Estimates for ideal, clean interfaces

Formula, Method, Work per unit area to separate the interface into two free surfaces [J/m2]
cubic TaIr3(111)/monoclinic Pd5B2(100) stack, estimated r2SCAN+rVV10, 4.35
monoclinic Nb2Se(100)/monoclinic Pt3Si(11-1) stack, estimated r2SCAN+rVV10, 2.54